Surrogate-model predictions

Crystal & Symmetry & System & Functional & Result \\
\hline
beta-Ga2O3 & C2/m & interstitial Li next to interstitial Li & estimated HSE06 & binding energy at E_F = the conduction band's bottom -0.19 eV \\
monoclinic HfO₂ & P2₁/c & interstitial vanadium atom neighboring zirconium at the hafnium position & estimated HSE & pair binding energy (> 0 is attractive) for Zr_Hf⁰ + vanadiumᵢ⁺ -> (Zr_Hf–vanadiumᵢ)⁺ 0.1 eV \\
rutile TiO2 & - & As_Ti-Zr_Ti pair & ML-HSE06 & binding energy at E_F = mid-gap 0.01 eV \\
baddeleyite (ZrO2) & - & extra Cl atom between lattice sites immediately neighbouring one Al atom in place of a host Zr atom & ML-HSE06 & binding energy (Fermi level at the host's own trapped hole's level) 1.29 eV \\
zinc-blende InP & - & Zr replacing an In atom paired with interstitial F & surrogate HSE06 & charge-neutral pair binding energy 1.74 eV \\
diamond & - & extra, interstitial Ni atom beside Ga at a C site & ML-estimated HSE06 & neutral binding energy 3.22 eV \\
tetragonal GeO2 & - & substitutional S on the O site paired with the Mg_Ge substitutional defect at nearest-neighbour distance & estimated HSE06 & pair binding energy for a Fermi level at the valence band's top 4.71 eV \\
zinc-blende GaAs & F-43m & Hf substituting for Ga next to one K atom in an interstitial position & ML-predicted HSE06 & fixed-charge binding energy for Hf_Ga(+1) + K_i(+1) + 2 e⁻ → Hf_Ga–K_i(0) -0.03 eV \\
wurtzite ZnO & - & single F atom replacing O with one Cu atom in an interstitial position as its nearest neighbour & ML-predicted HSE06 & fixed-charge binding energy (q = +3) -1.08 eV \\
HfZrO4 & Pc & extra Co atom between lattice sites immediately neighbouring substitutional Sc on the Hf site, an ordered alloy & estimated HSE06 & binding energy (positive if they attract) (Fermi level at the host's own trapped hole's level) 0.66 eV \\
zinc-blende GaP & - & Mo_Ga-W_Ga pair & ML-estimated HSE06 & energy released by the reaction Mo_Ga(-1) + W_Ga(-1) → Mo_Ga–W_Ga(-2) 0.22 eV \\
wurtzite AlN & - & Be_Al substitution next to a Br_N substitution & surrogate HSE06 & E_B (neutral) 4.85 eV \\
bulk 2H-WS2 & - & Cl-on-S substitution with interstitial Li as its nearest neighbour & estimated HSE06 & binding energy evaluated at the valence band's top -0.5 eV \\
zinc-blende ZnSe & F-43m & nearest-neighbour configuration of an interstitial Co atom and a vacancy left by a missing Se atom & ML-HSE06 & binding energy (attraction positive) for v_Se(+2) + Co_i(+1) → v_Se–Co_i(+3) -0.58 eV \\
Cu2O & Pn-3m & Hf_Cu-Na_Cu pair & estimated HSE06 & binding energy (positive if they attract) (between neutral defects) 0.21 eV \\
corundum (Al2O3) & - & Ta at a site normally held by Al directly beside Ta substituting for Al & ML-HSE06 & charge-conserving binding energy for Ta_Al(-2) + Ta_Al(-1) → Ta_Al–Ta_Al(-3) 1.9 eV \\